Estimates for ideal, clean interfaces

At the surrogate r²SCAN+rVV10 level, RhTe(10-11) grown on MnS(100) (remark: this method failed a lab check: work of separation) shows a work per unit area to separate the interface into two free surfaces of 1.06 J/m^2.

At the surrogate r²SCAN+rVV10 level, P4/mmm MnAl(001) on I4/mcm Fe2B(001) shows a work per unit area to separate the interface into two free surfaces of 4.59 J/m^2.

According to surrogate r²SCAN+rVV10, Fm-3m ScB12(111) on F-43m AlSb(111)B (remark: this method failed a lab check: work of separation) has a work per unit area to separate the interface into two free surfaces of 1.58 J/m^2.

According to surrogate r²SCAN+rVV10, TiO2(101) (P42/mnm) grown on Ag2GeO3(010) has a work per unit area to separate the interface into two free surfaces of 1.63 J/m^2.

At the surrogate r²SCAN+rVV10 level, I41/amd Sn(110) on R-3m RbHoSe2(10-14) (remark: this method failed a lab check: work of separation) shows a work per unit area to separate the interface into two free surfaces of 0.53 J/m^2.

At the surrogate r²SCAN+rVV10 level, TiSe(10-10) grown on CuAl2(110) shows a work per unit area to separate the interface into two free surfaces of 1.14 J/m^2.

At the surrogate r²SCAN+rVV10 level, I4/mcm CuAl2(110) on Cmcm BaPd(010) shows a work per unit area to separate the interface into two free surfaces of 1.54 J/m^2.

According to surrogate r²SCAN+rVV10, Fm-3m Na2S(111) on P42/mnm SnO2(110) has a work per unit area to separate the interface into two free surfaces of 0.64 J/m^2.

At the surrogate r²SCAN+rVV10 level, P-3m1 La2O3(0001) on R-3c GaF3(10-14) shows a work per unit area to separate the interface into two free surfaces of 1.92 J/m^2.

According to surrogate r²SCAN+rVV10, P3121 Se(10-10) on P63/mmc Na3P(0001) has a work per unit area to separate the interface into two free surfaces of 1.11 J/m^2.

At the surrogate r²SCAN+rVV10 level, Fm-3m Rh(100) on Pnma TiSi(001) shows a work per unit area to separate the interface into two free surfaces of 4.79 J/m^2.

At the surrogate r²SCAN+rVV10 level, Pmmn Ag3Sn(100) on I-42d AgGaS2(110) (remark: this method failed a lab check: work of separation) shows a work per unit area to separate the interface into two free surfaces of 0.79 J/m^2.

According to surrogate r²SCAN+rVV10, HoMg(110) grown on Tm2O3(110) (remark: this method failed a lab check: work of separation) has a work per unit area to separate the interface into two free surfaces of 2.66 J/m^2.

According to surrogate r²SCAN+rVV10, TiC(100) grown on PtSb(10-10) has a work per unit area to separate the interface into two free surfaces of 0.95 J/m^2.

According to surrogate r²SCAN+rVV10, fcc Co(111) grown on RuP2(101) (remark: this method failed a lab check: work of separation) has a work per unit area to separate the interface into two free surfaces of 3.38 J/m^2.

At the surrogate r²SCAN+rVV10 level, Fm-3m Cu(100) on P63mc ZnO(10-10) (remark: this method failed a lab check: work of separation) shows a work per unit area to separate the interface into two free surfaces of 1.69 J/m^2.

At the surrogate r²SCAN+rVV10 level, P-3m1 TiTe2(0001) on I41/amd ScPO4(100) (remark: this method failed a lab check: work of separation) shows a work per unit area to separate the interface into two free surfaces of 0.23 J/m^2.

According to surrogate r²SCAN+rVV10, Pb(100) grown on NiB(010) has a work per unit area to separate the interface into two free surfaces of 1.72 J/m^2.

According to surrogate r²SCAN+rVV10, Co2FeAl(110) grown on Mg(10-11) has a work per unit area to separate the interface into two free surfaces of 2.51 J/m^2.

At the surrogate r²SCAN+rVV10 level, HfSi(001) grown on Co2AlSi2(0001) shows a work per unit area to separate the interface into two free surfaces of 3.6 J/m^2.

According to surrogate r²SCAN+rVV10, V(100) grown on Fe(110) has a work per unit area to separate the interface into two free surfaces of 4.77 J/m^2.

According to surrogate r²SCAN+rVV10, Zr-terminated SrZrO3(010) with an Ag(001) overlayer (remark: this method failed a lab check: a work of adhesion's change between two substrates) has a reversible work per unit area to separate the interface into two free surfaces of 0.93 J/m^2.

At the surrogate r²SCAN+rVV10 level, Zn(0001) grown on SrAg5(0001) shows a work per unit area to separate the interface into two free surfaces of 1.66 J/m^2.

According to surrogate r²SCAN+rVV10, PtSn2(111) grown on CaTiO3(010) (remark: this method failed a lab check: work of separation) has a work per unit area to separate the interface into two free surfaces of 0.77 J/m^2.

At the surrogate r²SCAN+rVV10 level, TiB(101) with a Mo(110) overlayer (remark: this method has passed no lab check, and failed one on pairs that react) shows a reversible work per unit area to separate the interface into two free surfaces of 4.3 J/m^2.

At the surrogate r²SCAN+rVV10 level, I4/mmm ZrH2(101) on Pnnm InS(100) (remark: this method failed a lab check: work of separation) shows a work per unit area to separate the interface into two free surfaces of 0.86 J/m^2.

At the surrogate r²SCAN+rVV10 level, Pm-3m HoRh(100) on Fm-3m PrH2(111) shows a work per unit area to separate the interface into two free surfaces of 2.8 J/m^2.

At the surrogate r²SCAN+rVV10 level, Gd2BiO2(101) grown on Ca(111) shows a work per unit area to separate the interface into two free surfaces of 1.77 J/m^2.

According to surrogate r²SCAN+rVV10, β-W(100) grown on Ca(100) has a work per unit area to separate the interface into two free surfaces of 2.53 J/m^2.

According to surrogate r²SCAN+rVV10, Pd3Sn(100) grown on SrHg(100) has a work per unit area to separate the interface into two free surfaces of 2.81 J/m^2.

At the surrogate r²SCAN+rVV10 level, YZn(100) grown on ZrB12(100) shows a work per unit area to separate the interface into two free surfaces of 3.87 J/m^2.

At the surrogate r²SCAN+rVV10 level, P-6m2 WC(10-11) on Fm-3m PtIn2(110) shows a work per unit area to separate the interface into two free surfaces of 2.67 J/m^2.